Compound, Symmetry, System, Theory, Energy cost of swapping two nearby atoms [eV]
sodium uranium oxide (Na₅UO₅), C2/m, "Na and U on each other's sites, charge: 0", ML-DFT-r2SCAN, 2.74
GeS₂, P3̄m1, "Ge and S on each other's sites, charge: 0", ML-r²SCAN+rVV10, 3.41